Compound & Method & Remark & Estimated E$_g$ (Tauc) [eV] \\
\hline
amorphous Al71La29 oxynitride with 32% N & ML-r²SCAN with HSE06's shift & a learned potential made the glass; this method failed a lab check & 4.2 \\
Al$_{0.61}$Si$_{0.22}$B$_{0.17}$O$_x$N$_y$ glass (N/(N+O) = 0.26) & ML-r²SCAN with HSE06's shift & a learned potential made the glass; this method failed a lab check & 5.4 \\